Machine-learning estimates, not calculations

Task: estimate the estimated r²SCAN+rVV10 result for monoclinic Co2Al9(001) covered by monoclinic CoGe(001).
Answer: W_sep 3.7 J m⁻²

Q: What does estimated r²SCAN+rVV10 give for R-3m Sb(0001) on Fd-3m Si(110) (remark: this method failed a lab check: work of separation)?
A: The W_sep is 0.9 J m⁻².

Q: What does estimated r²SCAN+rVV10 give for hexagonal BN(0001) covered by hexagonal ScB2(11-20) (remark: this method failed a lab check: work of separation)?
A: The W_sep is 0.5 J m⁻².

Q: What does estimated r²SCAN+rVV10 give for Pm-3n Mo3Ga(100) on Fm-3m Tl2PtCl6(100) (remark: this method failed a lab check: work of separation)?
A: The W_sep is 1.8 J m⁻².

Q: What does estimated r²SCAN+rVV10 give for CsCl-type NdHg(100) covered by tetragonal Nb5Te4(110)?
A: The W_sep is 1.8 J m⁻².

Q: What does estimated r²SCAN+rVV10 give for hexagonal TaSi2(10-11) covered by hexagonal Co(10-10)?
A: The W_sep is 4.3 J m⁻².

Q: What does estimated r²SCAN+rVV10 give for hexagonal ScTe(10-10) covered by tetragonal FePt(001)?
A: The W_sep is 1.6 J m⁻².

Q: What does estimated r²SCAN+rVV10 give for Zn(0001) on LiYF4(101) (scheelite structure) (remark: this method failed a lab check: a work of adhesion's change between two substrates)?
A: The W_sep is 0.3 J m⁻².